{"formula": "F-terminated diamond(111)/pentavanadium trisilicide interface", "xc": "ML-r²SCAN", "interface energy [J/m²]": -2.92}
{"formula": "4H-SiC(0001)/platinum monogermanide interface", "xc": "ML-r²SCAN", "interface energy [J/m²]": 1.17}
{"formula": "O-terminated diamond(111)/Nb₃Sb interface", "xc": "ML-r²SCAN", "interface energy [J/m²]": -4.45}
{"formula": "AlGaN₂(0001)/NbPt₂ interface", "xc": "ML-r²SCAN", "interface energy [J/m²]": 1.87}
{"formula": "PtSn2 on CdSe(10-10)", "xc": "ML-r²SCAN", "interface energy [J/m²]": 0.65}
{"formula": "indium arsenide (110)/dinickel germanide interface", "xc": "ML-r²SCAN", "interface energy [J/m²]": 1.00}
{"formula": "PtZn on InP(001)", "xc": "ML-r²SCAN", "interface energy [J/m²]": 0.76}
{"formula": "silicon(001)/RuSb interface, with interfacial Ca", "xc": "ML-r²SCAN", "interface energy [J/m²]": -0.23}
{"formula": "Sc3In on InGaAs2(110)", "xc": "ML-r²SCAN", "interface energy [J/m²]": -1.53}
{"formula": "TaMoN on ZnO(10-10)", "xc": "ML-r²SCAN", "interface energy [J/m²]": -1.37}
{"formula": "ScZn on Ge(110)", "xc": "ML-r²SCAN", "interface energy [J/m²]": -0.72}
{"formula": "ZrOs on 6H-SiC(0001)", "xc": "ML-r²SCAN", "interface energy [J/m²]": 2.01}
{"formula": "O-terminated diamond(110)/ditungsten boride interface", "xc": "ML-r²SCAN", "interface energy [J/m²]": -0.54}
{"formula": "silicon(001)/Ta₂Co interface, with interfacial Sn", "xc": "ML-r²SCAN", "interface energy [J/m²]": 0.50}
{"formula": "AlGaAs₂(110)/ErAu₂ interface", "xc": "ML-r²SCAN", "interface energy [J/m²]": 0.49}
{"formula": "TaNi2Ga on 6H-SiC(000-1)", "xc": "ML-r²SCAN", "interface energy [J/m²]": 1.67}
{"formula": "VSi2 on H-terminated diamond(110)", "xc": "ML-r²SCAN", "interface energy [J/m²]": 1.31}
{"formula": "TiIr3 on β-Ga2O3(100)", "xc": "ML-r²SCAN", "interface energy [J/m²]": 1.03}
{"formula": "β-Ga₂O₃(001)/cobalt arsenide interface", "xc": "ML-r²SCAN", "interface energy [J/m²]": 1.73}
{"formula": "PdCu3 on c-BN(001)", "xc": "ML-r²SCAN", "interface energy [J/m²]": 4.68}
{"formula": "aluminum arsenide (001)/nickel monoaluminide interface", "xc": "ML-r²SCAN", "interface energy [J/m²]": 1.41}
{"formula": "cadmium sulfide (101̄0)/Er₃Si₅ interface", "xc": "ML-r²SCAN", "interface energy [J/m²]": -0.98}
{"formula": "zinc oxide (0001)/VPd₃ interface", "xc": "ML-r²SCAN", "interface energy [J/m²]": 0.77}
{"formula": "InGaP₂(110)/CaPb₃ interface", "xc": "ML-r²SCAN", "interface energy [J/m²]": 0.07}
{"formula": "aluminum nitride (101̄0)/TiZn₂ interface", "xc": "ML-r²SCAN", "interface energy [J/m²]": 1.73}
{"formula": "In₂AsP(110)/Ti₃Pt₅ interface", "xc": "ML-r²SCAN", "interface energy [J/m²]": 0.80}
{"formula": "Ga₂AsP(110)/platinum monogermanide interface", "xc": "ML-r²SCAN", "interface energy [J/m²]": 0.72}
{"formula": "HfGe on AlP(110)", "xc": "ML-r²SCAN", "interface energy [J/m²]": 0.71}
{"formula": "silicon(111)/Re₂P interface, with interfacial Zn", "xc": "ML-r²SCAN", "interface energy [J/m²]": 1.06}
{"formula": "diamond(111)/NbPt₂ interface", "xc": "ML-r²SCAN", "interface energy [J/m²]": 3.85}
{"formula": "boron arsenide (110)/Zr₂Ni interface", "xc": "ML-r²SCAN", "interface energy [J/m²]": -0.31}
{"formula": "InAlAs₂(001)/HfRh interface", "xc": "ML-r²SCAN", "interface energy [J/m²]": 0.45}